crystal, symmetry, method, result
Sc5Ge3N, #193, ML-r²SCAN, modulus of rigidity (G) 75 GPa
scheelite LaNbO4, -, ML-r²SCAN, m_e* 3.9 m_0